Within ML-HSE06 hybrid DFT, CuLa₃GeS₇ (space group P6₃, no. 173) is found to have an electronic permittivity of 6.37.

Within ML-r2SCAN meta-GGA, SrK₃SbO₆ (space group R3̄, no. 148) is found to have an electronic permittivity of 2.91.

the nickel molybdenum oxide Ni₂Mo₃O₈ (space group P6₃mc, no. 186) was studied in ML-r²SCAN+U and HSE06, where its electronic permittivity equals 6.01.

Within ML-r2SCAN meta-GGA, Be₁₀Si₃O₁₆ (space group P4̄, no. 81) is found to have an electronic permittivity of 2.85.